Surrogate-model predictions

ML-estimated r2SCAN run on YOF [R-3m], Fe_Y + V_Y complex, q = -2, rhombohedral finished: migration barrier = 2.98 eV
ML-predicted r2SCAN run on Si3N4 [P63/m], Ga_N with a neighbouring V_N in the -1 charge state, β-phase finished: rate-limiting migration barrier = 4.48 eV
surrogate r2SCAN run on zinc-blende GaAs, Ta interstitial in charge state +3 finished: hopping barrier for long-range diffusion = 1.67 eV
ML-HSE06 run on Al2O3 [R-3c], W_Al-V_Al pair in the 0 charge state, corundum finished: migration barrier = 3.01 eV
ML-r2SCAN run on GaP [F-43m], interstitial W diffusion, zinc-blende, charge +1 finished: long-range migration barrier = 1.19 eV
surrogate r2SCAN run on CaF2 [Fm-3m], migration of interstitial Br, fluorite-type, charge +1 finished: kinetic barrier to long-range diffusion = 1.3 eV
surrogate r2SCAN run on C, Zn_C-V_C pair with charge +2, diamond-cubic finished: energy barrier for diffusion (excluding formation) = 7.57 eV
ML-estimated HSE06 run on SiC, Co interstitial [+3], 3C finished: kinetic barrier to long-range diffusion = 3.54 eV
ML-estimated HSE06 run on GeO2, S atom at an interstitial site, q = 0, rutile finished: migration barrier = 0.98 eV
surrogate r2SCAN run on NiSi2 [Fm-3m], vacancy-mediated Sc_Si (V_Si partner), fluorite-type finished: migration barrier = 1.93 eV
surrogate r2SCAN run on LaAlO3, interstitially diffusing Bi carrying total charge +3, rhombohedral finished: migration energy = 1.74 eV
ML-predicted HSE06 run on β-Ga2O3, W interstitial in charge state +2 finished: migration barrier = 1.35 eV
ML-r2SCAN run on W [Im-3m], Sr migration by the vacancy mechanism, bcc, on W's site, paired with a vacancy of W finished: energy barrier for diffusion (excluding formation) = 2.2 eV
ML-r2SCAN run on GaN [P63mc], Ti atom at an interstitial site in the +1 charge state, wurtzite finished: migration barrier = 1.89 eV
ML-estimated r2SCAN run on InP [F-43m], H in interstitial configuration, q = -1, zinc-blende finished: diffusion barrier = 1.09 eV
ML-HSE06 run on AlAs, P_As–V_As pair in charge state +1, zinc-blende finished: migration barrier = 2.51 eV
ML-estimated r2SCAN run on cubic BN, diffusing Be interstitials, q = +2 finished: energy barrier for diffusion (excluding formation) = 1.62 eV
estimated r2SCAN run on rock-salt ZrN, Nb on Zr moving with a neighbouring V_Zr finished: rate-limiting migration barrier = 4.49 eV
ML-estimated r2SCAN run on La2O3 [P-3m1], vacancy-mediated arsenic diffusion, hexagonal, on O's site, paired with a vacancy of O, charge +3 finished: migration enthalpy = 1.69 eV
estimated HSE06 run on WS2 [P63/mmc], interstitial Hf atoms, q = +4, bulk 2H finished: energy barrier for diffusion (excluding formation) = 1.57 eV
ML-r2SCAN run on rock-salt TiN, Zn_N–V_N complex finished: long-range migration barrier = 3.37 eV
ML-estimated r2SCAN run on garnet Y3Al5O12, S interstitial [+2] finished: migration energy = 1.19 eV
surrogate HSE06 run on SnO [P4/nmm], interstitially diffusing Hf, q = +1, tetragonal finished: migration barrier = 1.24 eV
ML-predicted r2SCAN run on Si2N2O, Hf interstitial carrying total charge 0, orthorhombic finished: hopping barrier for long-range diffusion = 1.23 eV
ML-HSE06 run on TiO2 [I41/amd], Fe in interstitial configuration [+4], anatase finished: kinetic barrier to long-range diffusion = 1.09 eV
ML-predicted r2SCAN run on MoS2, interstitial Nb atom in the +2 charge state, bulk 2H finished: migration energy = 1.55 eV
ML-estimated r2SCAN run on SiGe, ordered as zinc blende (the real alloy is random), Nb on interstitial sites in the +1 charge state finished: energy barrier for diffusion (excluding formation) = 1.7 eV
ML-estimated r2SCAN run on ZnSe [F-43m], As(i)^0, zinc-blende finished: migration barrier = 0.54 eV
ML-predicted HSE06 run on Ge [Fd-3m], +2 state of Hf in interstitial configuration, diamond-cubic finished: migration enthalpy = 1.53 eV
ML-r2SCAN run on zinc-blende GaSb, interstitial W atoms carrying total charge +2 finished: energy barrier for diffusion (excluding formation) = 1.2 eV
surrogate HSE06 run on LiTaO3, Co_int carrying total charge 0, rhombohedral finished: migration barrier = 0.78 eV
estimated HSE06 run on BeO [P63mc], interstitial Te diffusion, wurtzite, charge +2 finished: migration enthalpy = 2.37 eV